{"formula": "Ba₂SbO₂Se₂", "sg": "#8", "xc": "ML-r2SCAN", "plasma energy [eV]": 1.7}
{"formula": "rubidium hexafluorohafnate", "sg": "#131", "xc": "ML-r2SCAN0", "high-frequency dielectric constant": 2.0}